Estimated by a model fitted to DFT

- VB₂(101̄1)/Ti₂GaN(0001): estimated r2SCAN+rVV10 work of separation 5 J/m^2
- NbSb₂(101̄)/LiPd(101̄1): estimated r2SCAN+rVV10 work of separation 2 J/m^2
- PdGe(011)/AgGaTe₂(101): estimated r2SCAN+rVV10 (remark: this method failed a lab check: work of separation) work of separation 0.9 J/m^2
- RuAl(110) deposited on N-terminated TaN(101̄2) (tungsten carbide type): estimated r2SCAN+rVV10 (remark: this method has passed no lab check, and failed one on pairs that react) work of separation 2.8 J/m^2